Calculated results with some random noise added

approximate HSE06 gives the Al_Zr-Sr_Zr complex in monoclinic ZrO2 (remark: the host may rearrange around Al_Zr–Sr_Zr(-1)) a transition level for -1/-3 relative to the VBM of 1.68 eV.
approximate HSE06 predicts that substitutional Be on the Al site paired with Sc occupying one Al site at nearest-neighbour distance in wurtzite AlN has a transition level above valence band (0/-1) of 1.49 eV.
approximate HSE06 gives Si on the Al site next to a vacant Al site in corundum (Al2O3) (remark: Si_Al–v_Al(+2) can rearrange into a lower defect; the host may rearrange around Si_Al–v_Al(+2); Si_Al–v_Al can rearrange into a lower defect) a ε(+2/+1) above the valence band maximum of 0.56 eV.